Learned estimates of DFT results for materials that may not exist (not calculations).

When Zn2AgAl3 (P63/mmc) is calculated with ML-r²SCAN, the reflectance at a wavelength of 550 nm is 81.9 %.
When La<sub>3</sub>NiCu<sub>2</sub>Al<sub>3</sub> (P-62m) is calculated with ML-r²SCAN, the reflectance at a wavelength of 550 nm is 57.9 %.
When Sc<sub>12</sub>Cr<sub>10</sub>B<sub>9</sub>P<sub>3</sub>Se<sub>6</sub> (P2/m) is calculated with ML-r²SCAN, the reflectance at a wavelength of 550 nm is 44.2 %.
When TiW<sub>2</sub>Al (Fm-3m) is calculated with ML-r²SCAN, the reflectance at a wavelength of 550 nm is 52.8 %.